To the reader: each result here is what a machine-learned model estimates the named functional would give, not a calculation or measurement. Some random noise has been added.

The surrogate r2SCAN number for the relaxed separation energy per unit area of the CoAl(110)/rock salt-type MgO(001) boundary decorated with N at 1/2 monolayer coverage (remark: not checked against measurements) is 0.8 J/m².
Question: For the defect in Si made by adding an interstitial Hf atom to the In2V cluster, what is the incremental binding energy (separate cluster and interstitial minus the combined complex, all neutral) in surrogate HSE06? Answer: about 2.3 eV.
Method: surrogate HSE06; property: capture energy (drop in energy on adding one neutral interstitial to the neutral cluster); structure: the Bi4V complex in germanium after capturing Cl at an interstitial site; value: 1.0 eV.
The segregation energy (energy change on moving the dopant from inside the semiconductor to its most stable interface site) that surrogate r2SCAN assigns to Zr at an interstitial site at the boundary between Si(111) and a film of Pd (remark: an idealized interface) is -2.1 eV.
For Ti at an interstitial site at the buried interface of Os-covered Si(111) (remark: an idealized interface), we find the surrogate r2SCAN segregation energy (negative when the best interface site is more stable than a site inside the semiconductor) to be about -2.2 eV.
Entry for a single B atom replacing Si at the interface of RuZn3 on Si(001) (remark: an idealized interface): surrogate r2SCAN solute segregation energy (energy with the dopant at its preferred interface site less that with it in the semiconductor) = -0.5 eV.
Our surrogate r2SCAN estimate of the interfacial dopant segregation energy for one Cr atom in an interstitial position at the junction of Zr5Ge3 and Si(001) (remark: an idealized interface) is -2.72 eV.
Surrogate r2SCAN+rVV10 | PdCoO2(01-12) (delafossite structure) coated with CuPd(110), with 7.7 atoms/nm² of F at the boundary (remark: this method has passed no lab check, and failed one on pairs that react) | relaxed work of separation (impurity left on the energetically preferred surface) | 1.55 J/m²
Turning to a complex of the Pt-on-Mo substitution and the Se monovacancy at nearest-neighbour separation in monolayer MoSe2 (remark: all defects neutral), the surrogate HSE06 defect-pair binding energy amounts to about 2.2 eV.
For a system consisting of interstitial O trapped by the dopant-decorated vacancy MgV in germanium (remark: all defects neutral), the surrogate HSE06 stepwise interstitial binding energy is 2.1 eV.
The neutral-pair binding energy obtained with surrogate HSE06 for one Co atom in an interstitial position directly beside interstitial B in GeO2 (P42/mnm) is -0.3 eV.
System: the dopant-decorated vacancy C3SiV in Ge (Fd-3m); functional: surrogate HSE06; overall cluster binding energy (all species neutral, positive when more stable than the fully separated parts): 0.0 eV.
Estimated segregation energy (final minus initial energy as the dopant leaves the semiconductor interior for the best interface site) for Sn occupying one Si site at the junction of Y2In and SiGe(001) (remark: an idealized interface) (surrogate r2SCAN): -0.04 eV.
For P substituting for Ge at the plane of contact between CoSi2 and Ge(111) (remark: an idealized interface), the best-site segregation energy (interface minus semiconductor interior) expected from surrogate r2SCAN is -1.2 eV.
